# Machine-learning estimates for known or invented materials (not simulated directly)

We ran ML-r2SCAN on La6 Si1 Sn2 [Amm2, #38] and found that its bulk modulus K is 46 GPa. When Si8 Ti1 W3 [P4/mmm, #123] is calculated with ML-r2SCAN, the bulk modulus K is 209 GPa. When Ag2 Au10 O3 Zn21 [C2/m, #12] is calculated with ML-r2SCAN, the bulk modulus K is 112 GPa. We ran ML-r²SCAN+U on Ga9 O17 [P-1, #2] and found that its bulk modulus K is 158 GPa. When S18 Sb2 Se6 Zn3 [P2₁/c, #14] is calculated with ML-r²SCAN+U, the bulk modulus K is 15 GPa. We ran ML-r2SCAN on N12 Re1 Sc4 Y7 [P3m1, #156] and found that its bulk modulus K is 184 GPa. We ran ML-r2SCAN on Ag3La3TiS8 [Pnnm] and found that its bulk modulus K is 65 GPa. When CaAsSnGe [Pmmm] is calculated with ML-r2SCAN, the bulk modulus K is 58 GPa. When Ca9La3Zn8Cu4 [P4/mmm] is calculated with ML-r2SCAN, the bulk modulus K is 39 GPa. When iridium(IV) selenide [P-3m1, #164] is calculated with ML-r2SCAN, the bulk modulus K is 54 GPa. When C3 Mo2 Ti2 [R-3m, #166] is calculated with ML-r2SCAN, the bulk modulus K is 263 GPa. When C3 W1 Zr2 [P-3m1, #164] is calculated with ML-PBEsol, the bulk modulus K is 287 GPa.